# Approximate values from a learned model for known or invented materials (not calculations)

ML-r²SCAN predicts that Hg1 Se1 (#164) has an electrical resistivity at 300 K of 86 micro-ohm cm.
ML-r²SCAN+rVV10 gives 2L-Ca2CuO2At2 (remark: this method failed a lab check) a separation energy per unit area of 0.27 J m⁻².
ML-G0W0 with spin-orbit coupling predicts that Al2 Hg1 Te4 (#19) has a predicted band gap of 1.9 eV.
ML-r²SCAN with HSE06 band edges predicts that a missing O atom (VO) in Hf1 O4 Ti1 (#216) (remark: further charges may be stable) has a charge-state transition level (0/+1) referenced to the VBM of 3.2 eV.
ML-HSE06 gives amorphous Si65Mg21Ta14 oxide (remark: a learned potential made the glass) a predicted electronic gap counting tail states of 5.1 eV.
ML-r²SCAN and r²SCAN+rVV10 gives Ba1 Ca1 O1 Sb2 Sr2 (#1) an electronic dielectric constant of 7.4.
ML-r²SCAN+rVV10 predicts that Al1 Ga2 Sb1 Te6 (#14) has a ΔHf of -0.3 eV per atom.
ML-r²SCAN+rVV10 with HSE06 band edges predicts that Sn (101)/monolayer WSi2N4 (remark: this method failed a lab check) has an n-type Schottky barrier of 1.1 eV.
ML-r²SCAN predicts that Mg2 Zn4 Zr1 (#71) has a compression modulus of 74 GPa.
ML-r²SCAN gives a (111)-oriented Cl2 Cu3 Se2 surface (#10) a work function of 5.7 eV.
ML-HSE06 + SOC gives the junction between Ge and Si0.8125Ge0.125Sn0.0625 on a (001) GaAs substrate (remark: this method failed a lab check) a valence-band edge of Ge above that of Si0.8125Ge0.125Sn0.0625 of 0.5 eV.
ML-r²SCAN+rVV10 predicts that the Ni (111)–rock salt-structured TiC (001) interface (remark: this method failed a lab check) has an interface separation energy of 3.4 J m⁻².